Machine-learning estimates, not calculations

ML-HSE06 predicts that a complex of C at an O site and a Zn atom occupying a Zr site in monoclinic ZrO2 [P21/c] (remark: shallow levels aren't counted) has a ε(+4/+2) referenced to the valence band edge of 2.54 eV.
ML-HSE06 gives C at a site normally held by O adjacent to interstitial Li in HfO2 [Pca21] (remark: shallow levels aren't counted) a transition level above valence band (+1/-1) of 2.91 eV.